A fitted model's guesses (not calculations).

ML-r²SCAN, against HSE06's band edges run on Hg2AgBS4 (space group Pmn2_1, no. 31), interstitial Si (Si_i) finished: distance of the deepest charge transition level from the closer band edge = 0.55 eV
ML-r²SCAN+rVV10, against HSE06's band edges run on CuBiI4 (space group P4_122, no. 91), interstitial As (As_i) finished: distance of the deepest charge transition level from the closer band edge = 1.09 eV
ML-r²SCAN, against HSE06's band edges run on cadmium diphosphide (space group P4_32_12, no. 96), interstitial Ba (Ba_i) finished: distance of the deepest charge transition level from the closer band edge = 0.66 eV
ML-r²SCAN+rVV10, against HSE06's band edges run on TiHfPt2Ba4O12 (space group R-3m, no. 166), K at the Ba position (KBa) finished: distance of the deepest charge transition level from the closer band edge = 0.425 eV
ML-r²SCAN+rVV10, against HSE06's band edges run on antiperovskite Sr3GeO (space group Pnma, no. 62), interstitial Co (Co_i) finished: distance of the deepest charge transition level from the closer band edge = 0.208 eV
ML-r²SCAN+rVV10, against HSE06's band edges run on KSrCaScTe4 (space group Cm), Te vacancy finished: distance of the deepest charge transition level from the closer band edge = 0.51 eV
ML-r²SCAN, against HSE06's band edges run on barium sulfide (space group Cmcm, no. 63), K at the Ba position (KBa) finished: distance of the deepest charge transition level from the closer band edge = 0.52 eV
ML-r²SCAN, against HSE06's band edges run on calcium titanate (space group Pnma, no. 62), interstitial H (H_i) finished: distance of the deepest charge transition level from the closer band edge = 0.335 eV